Machine-learning estimates, not calculations

We ran surrogate r²SCAN+rVV10 on cubic silver(110) covered by rhombohedral Bi4Se3(0001) and found that its work of separation per unit area is 0.92 J/m².
We ran surrogate r²SCAN+rVV10 on cubic YMg(110) covered by hexagonal AuSn(10-11) and found that its work of separation per unit area is 2.37 J/m².
When monoclinic strontium metaniobate (010) covered by rhombohedral KPrO2(10-14) is calculated with surrogate r²SCAN+rVV10, the work of separation per unit area is 1 J/m².
We ran surrogate r²SCAN+rVV10 on cubic cobalt monosilicide (100) covered by trigonal IrGe4(10-11) and found that its work of separation per unit area is 2.41 J/m².
When tetragonal silver hexafluorotantalate (001) covered by cubic Bi12GeO20(100) is calculated with surrogate r²SCAN+rVV10, the work of separation per unit area is 0.79 J/m².
We ran surrogate r²SCAN+rVV10 on Fm-3m Al(111) on P6/mmm YGa2(11-20) and found that its work of separation per unit area is 1.96 J/m².
We ran surrogate r²SCAN+rVV10 on tetragonal CZTSe(100) covered by cubic silver(100) (remark: this method failed a lab check: work of separation) and found that its work of separation per unit area is 1.27 J/m².
When the interface between platinum(111) and B-ended aluminium diboride-structured scandium diboride (11−21) is calculated with surrogate r²SCAN+rVV10 (remark: this method has passed no lab check, and failed one on pairs that react), the interface separation energy is 4.99 J/m².
When cubic praseodymium dihydride (110) covered by tetragonal cobalt distannide (100) is calculated with surrogate r²SCAN+rVV10, the work of separation per unit area is 1.42 J/m².
We ran surrogate r²SCAN+rVV10 on trigonal barium zincate (01-12) covered by tetragonal cadmium silicon arsenide (101) and found that its work of separation per unit area is 0.78 J/m².
When cubic indium antimonide (100) covered by orthorhombic barium titanate (100) is calculated with surrogate r²SCAN+rVV10, the work of separation per unit area is 0.68 J/m².
We ran surrogate r²SCAN+rVV10 on Cmcm NbB(111) on Pnma PtSi(011) and found that its work of separation per unit area is 3.17 J/m².
When Pbcn Mo2C(010) on R-3m NaInSe2(10-14) is calculated with surrogate r²SCAN+rVV10 (remark: this method failed a lab check: work of separation), the work of separation per unit area is 1.81 J/m².
When hexagonal lanthanum(0001) covered by cubic niobium-tin(111) is calculated with surrogate r²SCAN+rVV10, the work of separation per unit area is 2.7 J/m².
We ran surrogate r²SCAN+rVV10 on cubic cesium bromide (100) covered by cubic iridium(100) (remark: this method failed a lab check: work of separation) and found that its work of separation per unit area is 0.71 J/m².
When rhombohedral molybdenum disulfide (0001) covered by rhombohedral KSmS2(0001) is calculated with surrogate r²SCAN+rVV10, the work of separation per unit area is 0.25 J/m².